Estimates, from a fitted model

For each compound: ML-estimated hardness [GPa]; ML-estimated bulk modulus [GPa]; ML-estimated Young's modulus [GPa]; ML-estimated characteristic Debye temperature [K]; ML-estimated highest phonon frequency [cm⁻¹]
K3BaCo7S6 = 2.89 50 67 275 370
C4H2SbTe3 = 1.99 13 18.1 157 2957